Predictions of a model fitted to DFT for possibly hypothetical materials.

With ML-r2SCAN+rVV10 with HSE06 band edges, we obtain for the Pb(111)/SrHfO3(001) interface an electron barrier height of 2.07 eV.

Calculations on the Ta(110)/ZnWO4(010) interface with ML-r2SCAN+rVV10 (remark: this method failed a lab check) yield an interfacial cleavage energy of 2.19 J/m2.